{"formula": "amorphous Sb28Te72", "xc": "ML-r2SCAN+rVV10", "remark": "a learned potential made the glass", "density (d) [g/cm^3]": 5.88}
{"formula": "hexagonal barium gallate (BaGa₂O₄)", "sg": "P6₃22, no. 182", "xc": "ML-DFT-r2SCAN", "orientation-averaged linear expansion coefficient α(300 K) [ppm/°C]": 7.0}